# Properties predicted by machine learning

Q: What does ML-r2SCAN give for MgTaNi2 in P4/mmm?
A: The interband ε2 (2 eV) is 14.

Q: What does ML-r2SCAN give for LaMn3Cu2 in P6/mmm?
A: The interband ε2 (2 eV) is 17.

Task: estimate the ML-r2SCAN result for CaIr2Zn2B in P4/mmm.
Answer: interband ε2 (2 eV) 11

Task: estimate the ML-r2SCAN result for Sr3YB24 in P4/mmm.
Answer: interband ε2 (2 eV) 0.7

Q: What does ML-r2SCAN give for NiRh2Ga3 in P-3m1?
A: The interband ε2 (2 eV) is 13.

Q: What does ML-r2SCAN give for MgZr4Rh5 in P4/mmm?
A: The interband ε2 (2 eV) is 11.

Task: estimate the ML-r2SCAN result for MoPd2Ag in P4/mmm.
Answer: interband ε2 (2 eV) 23

Task: estimate the ML-r2SCAN result for Hf3Ni2Ge3 in Cmcm.
Answer: interband ε2 (2 eV) 18

Task: estimate the ML-r2SCAN result for Zr10Al3Sb3 in P-62m.
Answer: interband ε2 (2 eV) 21

Q: What does ML-r2SCAN give for HfMgTaCu2Si in P1?
A: The interband ε2 (2 eV) is 20.

Task: estimate the ML-r2SCAN result for TaIr2W4 in Pm-3m.
Answer: interband ε2 (2 eV) 29

Task: estimate the ML-r2SCAN result for CoAl3 in P-6m2.
Answer: interband ε2 (2 eV) 21

Q: What does ML-r2SCAN give for MgIn6Bi in C2/m?
A: The interband ε2 (2 eV) is 22.

Task: estimate the ML-r2SCAN result for ordered TiGe0.5Si1.5 in Pmmn.
Answer: interband ε2 (2 eV) 25

Task: estimate the ML-r2SCAN result for Mg2Sc3Ga4Si2Ni4 in P-62m.
Answer: interband ε2 (2 eV) 21

Q: What does ML-r2SCAN give for CaPd7Al5 in Imm2?
A: The interband ε2 (2 eV) is 15.

Task: estimate the ML-r2SCAN result for La16Al7InSi24 in Fmmm.
Answer: interband ε2 (2 eV) 18

Q: What does ML-r2SCAN give for ScCuAgSn2 in P4/nmm?
A: The interband ε2 (2 eV) is 23.

Q: What does ML-r2SCAN give for YAg4 in Imma?
A: The interband ε2 (2 eV) is 14.

Task: estimate the ML-r2SCAN result for SrCu2Al9 in I41/amd.
Answer: interband ε2 (2 eV) 26

Task: estimate the ML-r2SCAN result for Zr3InS4O2 in P-31m.
Answer: interband ε2 (2 eV) 2.0

Q: What does ML-r2SCAN give for Ba2RhInN in P4/mmm?
A: The interband ε2 (2 eV) is 9.

Task: estimate the ML-r2SCAN result for Sr2PtNi3Sn4 in P-4m2.
Answer: interband ε2 (2 eV) 10

Task: estimate the ML-r2SCAN result for Nb20Al10Mo5C2N3 in P-3m1.
Answer: interband ε2 (2 eV) 25

Task: estimate the ML-r2SCAN result for N6Zn5Si in Immm.
Answer: interband ε2 (2 eV) 1.4

Q: What does ML-r2SCAN give for YIr2Cu in P4/mmm?
A: The interband ε2 (2 eV) is 21.

Task: estimate the ML-r2SCAN result for Ta2Co3Au2 in P-1.
Answer: interband ε2 (2 eV) 26

Task: estimate the ML-r2SCAN result for ZrRu4Ge3 in R-3m.
Answer: interband ε2 (2 eV) 20

Task: estimate the ML-r2SCAN result for BaSc4Sn8 in I4/mmm.
Answer: interband ε2 (2 eV) 22

Q: What does ML-r2SCAN give for Mo2Zn9Cu3 in P-3m1?
A: The interband ε2 (2 eV) is 14.

Task: estimate the ML-r2SCAN result for La3Ag7Ta4 in C2/m.
Answer: interband ε2 (2 eV) 20

Task: estimate the ML-r2SCAN result for MgPt3Rh4 in R-3m.
Answer: interband ε2 (2 eV) 24